# Estimates from a network trained on simulations for real and hypothetical materials

When the (101) surface of Pb6Sb2O13 (Imm2) (from the bulk band edges) is calculated with ML-hybrid DFT (HSE06), the ionization potential (IP) is 6.21 eV. We ran ML-DFT (r2SCAN) on the (001) surface of CsCu5Se3 (Pmma) (from the bulk band edges) and found that its ionization potential (IP) is 1.90 eV. When the (01-12) surface of Pr2Mn2Si3S7O3 (P3121) (from the bulk band edges) is calculated with ML-hybrid DFT (HSE06) (remark: 4f levels left out), the ionization potential (IP) is 5.83 eV. When the BaBi2O4 (100) surface (C2/m) (from the bulk band edges) is calculated with ML-r2SCAN+rVV10, the ionization potential (IP) is 4.80 eV.